# Values estimated by a neural network for materials that may not exist (not calculations)

Compound; Theory; Remark; Mean bond length [Å]
amorphous Hf64N29H7 at 2.506 g/cm³; ML-r2SCAN+rVV10; a learned potential made the glass; 2.363
Nb41Si12Ti32Zr15 glass; ML-r²SCAN; a learned potential made the glass; 2.974
amorphous Ca39Nb37Ta24 oxide; ML-r2SCAN+rVV10; a learned potential made the glass; 2.147
W0.54Hf0.46O2.54 glass; ML-r2SCAN+rVV10; a learned potential made the glass; 1.967
Si0.88B0.04Ca0.05Zr0.03O1.93 glass; ML-r2SCAN+rVV10; a learned potential made the glass; 1.676
As0.5Te0.3Se0.2 glass; ML-r2SCAN+rVV10; a learned potential made the glass; 2.550
amorphous Mg68Zr14B14Cu4 oxide; ML-r2SCAN+rVV10; a learned potential made the glass; 1.996
amorphous Ca84Hf10B6 oxide; ML-r2SCAN+rVV10; a learned potential made the glass; 2.352
Ga0.32Si0.28Te0.23Sn0.17O1.84 glass; ML-r2SCAN+rVV10; a learned potential made the glass; 1.861
Al0.58Hf0.42OxNy glass (N/(N+O) = 0.11); ML-r2SCAN+rVV10; a learned potential made the glass; 1.964
Fe93Zr7 glass; ML-r²SCAN; a learned potential made the glass; 2.636
Ti0.78Ta0.17Al0.05O2.06 glass; ML-r2SCAN+rVV10; a learned potential made the glass; 1.938
amorphous Hf88Lu7Al5 oxynitride with 57% N; ML-r2SCAN+rVV10; a learned potential made the glass; 2.139
amorphous Si83Ca12Al5 oxide; ML-r2SCAN+rVV10; a learned potential made the glass; 1.754
Ge0.61Zn0.23Sn0.16O1.77 glass; ML-r2SCAN+rVV10; a learned potential made the glass; 1.884
amorphous Sb58Ga32In10 oxide; ML-r2SCAN+rVV10; a learned potential made the glass; 1.987
amorphous Zn44Sn41Ta15 oxide; ML-r2SCAN+rVV10; a learned potential made the glass; 2.026
K10Sb44Se23Te23 glass; ML-r2SCAN+rVV10; a learned potential made the glass; 2.839
B35Co52Te13 glass; ML-r²SCAN; a learned potential made the glass; 2.348
amorphous P91Mg5La4 oxide; ML-r2SCAN+rVV10; a learned potential made the glass; 1.676
amorphous Co88N7H5 at 2.171 g/cm³; ML-r2SCAN+rVV10; a learned potential made the glass; 2.281
amorphous Mg47B30Bi14La9 oxide; ML-r2SCAN+rVV10; a learned potential made the glass; 2.013
amorphous Ca20Te46S34; ML-r2SCAN+rVV10; a learned potential made the glass; 2.634
amorphous Y88Hf12 oxide; ML-r2SCAN+rVV10; a learned potential made the glass; 2.263